Estimates, from a fitted model

For each compound: ML-estimated C44 [gigapascals]; ML-estimated total thermal conductivity [W/(m K)]; ML-estimated hardness [gigapascals]; ML-estimated ΔH_f [eV/atom]
AuNi₃ 90, 77, 2.1, 0.00
Al₂.₉₂₈₅Cu₀.₀₄₁Ni₂.₀₀₈₅Fe₀.₀₂₂ 100, 70, 14, -0.58
HgCa₂ 18, 39.3, 1.2, -0.42
Cr₀.₉₆Mn₀.₀₄B₂ 150, 37.6, 18, -0.41
Pt₂Tb₂O₇ 90, 5.5, 13, -2.23
Tb₂MgSi₂C 73, 13.1, 6.5, -0.63
CsKCl2 5.3, 1.38, 0.15, -2.28
BeSb₂ 35, 12.2, 4.2, -0.04
Be₀.₄Mg₀.₆O 110, 19.9, 10, -3.11
NbTiTe 27, 7.1, 3.4, -0.55
Co₀.₀₉₈Mn₀.₈₈₂Mg₀.₀₁Ca₀.₀₁CO₃ 42, 3.90, 2.8, -1.82
Zr₃Cr₃Al₆.₇₉Co₀.₂₁Si₅ 110, 4.12, 9, -0.52
Ni3N2 79, 28.5, 5.1, 0.03
CeRhIn₄.₄P₀.₆ 40, 20.3, 3.3, -0.61
indium arsenate 51, 10.6, 6.2, -1.69
CoPbF4 26, 1.43, 2.0, -2.36
OsZrRb₂Br₆Cl₄ 6.1, 0.485, 1.0, -1.46
KRbMo0.8S0.2O4 13, 1.17, 1.6, -2.18
Gd₂Sn₂Te₅ 22, 0.77, 1.2, -0.98
Mg₀.₉₉Mn₀.₀₁O₂H₂ 22, 15.7, 3.8, -1.92
Ba2SiSn2F16 17, 1.49, 2.2, -3.35
In₂Cd₃Si₃O₁₂ 59, 3.74, 9, -2.34
Ti₀.₇₂Cr₀.₂₈ 43, 9.6, 3.8, 0.00
CrAl₄Tm₂Ge₂ 51, 13.5, 3.8, -0.53
Ni₀.₉₇Co₀.₀₃O₂H₂ 34, 6.6, 3.4, -1.13
MgAgH3 24, 4.28, 2.0, -0.07
B2Ni 120, 49.6, 19, -0.15
V₅RhCe 41, 6.8, 5.4, -0.20
Mg₀.₇₄Fe₀.₂₆O (#225) 120, 10.2, 8.0, -2.69
Nb₀.₈₃Mo₀.₁₇ 29, 49.1, 2.0, -0.05
LuGe₂Zn₂ 37, 16.8, 3.6, -0.41
CuCd 61, 167, 1.0, -0.04